Compound  Space group  Theory  Remark  Estimated energy gap [eV]
triclinic NaPaN₂  P1̄  ML-DFT-HSE06  -  3.09
SmAlAs2  P3m1  ML-DFT-HSE06  4f levels left out  0.71
orthorhombic Zn₂P₃  Pnma  an ML model of an optimally tuned hybrid with spin-orbit coupling  -  1.26
monoclinic Na₂CeNpSe₄  P2/m  ML-DFT-HSE06  -  2.08
Ra7Ba25O32  P-43m  ML-DFT-HSE06  -  3.01
EuAsO2Cl  P21/m  ML-DFT-HSE06  -  2.42
cubic Rb₂SiCl₆  Fm3̄m  ML-DFT-HSE06  -  4.39
Y6CoBi2  P-62m  ML-DFT-HSE06  -  0.00